These calculated values have been blurred a little, so none is exact.

Modelling antimonene on InSe with approximate r2SCAN+rVV10 with HSE06 band edges, one finds that the CBO (antimonene − InSe) is 0.47 eV.
Q: What is the approximate r2SCAN+rVV10 with HSE06 band edges CBO (HfSe2 − PbI2) for monolayer HfSe2 stacked on monolayer PbI2? A: -0.7 eV.
Approximate r2SCAN+rVV10 with HSE06 band edges predicts the CBO (PtTeSe − GaGeTe) for monolayer PtTeSe stacked on monolayer GaGeTe to be about -0.92 eV.
Applied to monolayer PtTe2 stacked on monolayer HfSSe (remark: unreliable, as it has next to no gap), approximate r2SCAN+rVV10 with HSE06 band edges gives the CBO (PtTe2 − HfSSe) as 0.6 eV.
Density functional theory with approximate r2SCAN+rVV10 with HSE06 band edges puts the CBO (SnS − BiTeI) for monolayer SnS stacked on monolayer BiTeI (remark: unreliable, as it has next to no gap) at 2.1 eV.
We consider monolayer SnSe2 stacked on monolayer CdPSe3, for which the approximate r2SCAN+rVV10 with HSE06 band edges CBO (SnSe2 − CdPSe3) is -1.1 eV.
Question: For Bi2Se3 on MoSe2, what is the CBO (Bi2Se3 − MoSe2) in approximate r2SCAN+rVV10 with HSE06 band edges? Answer: about -1.40 eV.
Note on monolayer WTe2 stacked on monolayer MoS2: CBO (WTe2 − MoS2) with approximate r2SCAN+rVV10 with HSE06 band edges is 0.60 eV.
